{"formula": "Mg2LaN2", "sg": "P-3m1", "xc": "ML-HSE06", "predicted energy band gap [eV]": 0.00}
{"formula": "Ca2Nb2Zn2InF19", "sg": "P-1", "xc": "ML-GW (G0W0 from r2SCAN)", "predicted energy band gap [eV]": 5.94}
{"formula": "TcRb2I5Br", "sg": "I4mm", "xc": "ML-HSE06", "predicted energy band gap [eV]": 1.76}
{"formula": "Ag4Sr3Rb2Br12", "sg": "Pmna", "xc": "ML-HSE06", "predicted energy band gap [eV]": 3.59}
{"formula": "Ti2Pa2LiNaO10", "sg": "C2/c", "xc": "ML-HSE06", "predicted energy band gap [eV]": 4.76}
{"formula": "ZrBe2Ba2O6", "sg": "R3m", "xc": "ML-HSE06", "predicted energy band gap [eV]": 5.45}
{"formula": "In2TiWLu4O6Mo4", "sg": "P312", "xc": "ML-HSE06", "predicted energy band gap [eV]": 0.00}
{"formula": "ZnCrO4", "sg": "C2/m", "xc": "ML-HSE06", "predicted energy band gap [eV]": 3.63}
{"formula": "Cd2GeI6", "sg": "C2/m", "xc": "ML-G0W0 with spin-orbit coupling", "predicted energy band gap [eV]": 3.14}
{"formula": "Mn3Ca7Sr2H24", "sg": "P-62m", "xc": "ML-HSE06", "predicted energy band gap [eV]": 1.92}
{"formula": "SnGa2ZnN4", "sg": "Pc", "xc": "ML-HSEsol", "predicted energy band gap [eV]": 2.15}
{"formula": "PuCd2Te4", "sg": "I-42m", "xc": "ML-HSE06", "predicted energy band gap [eV]": 0.56}